Estimates, from a fitted model

compound | ML-estimated band-gap energy [electron volts]
C₈H₅FCl₃N₃ is 3.59
Ga₀.₅₅Y₀.₄₅H₃ (gallium yttrium hydride) is 3.42
Mn₂.₉₆Sn₀.₀₄O₄ (manganese tin oxide) is 1.99
Zn₀.₉₉Cd₀.₀₁Sb (zinc cadmium antimonide) is 0.56
Cu₀.₉₂Co₀.₀₈NbN₂ (copper cobalt niobium nitride) is 1.41
Ga₁.₇₅Sn₀.₂₅O₃ (gallium tin oxide) is 4.71
K2Mg2Te3 is 2.89
TlAlO₃ (thallium aluminum oxide) is 2.81
monoclinic Sr₁.₄La₀.₆FeSbO₆ (C2/m) is 2.02
K3Ag2.7As2Au0.3 is 1.32
Ca2InIrC6 is 1.71
Ta₄Li₂S₄O₁₉ is 4.28
N₂H₈Ir₀.₄Os₀.₆Cl₆ is 2.02
Cu₃NbS₂.₁Se₁.₉ is 2.27
GaSe₀.₂Te₀.₈ is 1.54
K₂SnAs₁.₇₄Te₀.₂₆S₆ is 1.87
Cu0.68Ga0.64Ge0.28Sn0.07S2 is 2.10
Sn0.95Ge0.05Te is 0.24
Nd0.85Sm0.15VO4 is 3.53
orthorhombic LiAl₀.₉₅Si₀.₀₅B₁₄ (Imma) is 1.80
Li₂Ba₁.₄₅Ta₂.₇Nb₀.₃O₁₀ is 3.79
Ca2AlBiTe5 is 1.05
Zn0.19Hg0.81Se is 0.42
HgTl₂GeSe₄ is 1.31